Crystal  Symmetry  System  Method  Remark  Result
bilayer of V₂CTe₂  -  -  ML-r²SCAN+rVV10  this method failed a lab check  work of separation 0.377 J m-2
cubic LaB₆(111) on a tetragonal InGaSb₂(112) [zincblende (110)] substrate  -  -  ML-r²SCAN+rVV10  this method failed a lab check  work of separation 0.70 J m-2
Au(111) deposited on AlF₃(10−10)  -  -  ML-r²SCAN+rVV10 with HSE06 band edges  -  electron injection barrier 2.91 eV
Cd₆Te₄SeS(100) surface  Pbcn, #60  -  ML-r²SCAN+rVV10  -  ionization potential (IP) 5.70 eV
Ga₃Y₅  P4/ncc, #130  -  ML-PBEsol + SOC  -  room-temperature resistivity 201 μΩ·cm
Pt₂Y₂O₇  Fd-3m, #227  -  ML-HSE06, on the structure from PBE0  -  HSE06 electronic dielectric constant 5.64
NbAg₃S₄  P-43m, #215  native Nb interstitial (Nbᵢ)  ML-HSE06  further charges may be stable  acceptor ionization energy (1-/0) 2.14 eV
SnKFrO₃  C2/c, #15  native O interstitial (Oᵢ)  an ML model of the study of a defect (r²SCAN, against HSE06's band edges)  further charges may be stable  defect formation energy at mid-gap under the most favorable growth conditions 1.82 eV